Surrogate-model predictions

## alpha-Al<sub>2</sub>O<sub>3</sub> (R-3c), lithium interstitial complexed with a vanadium interstitial
ML-predicted HSE06 results
remark: shallow levels aren't counted
trap level E<sub>t</sub> − E<sub>v</sub> (+4/+3): 1.96 eV